Machine-learning estimates for materials that may not exist:

When U2Mo2C3 (C2/m) is calculated with ML-DFT-r2SCAN, the shear modulus is 102 GPa.

We ran ML-DFT-HSE06 on Co on Dy's site in Dy2OS2 (P21/c) (remark: further charges may be stable; 4f levels left out) and found that its transition level above valence band (+1/0) is 0.01 eV.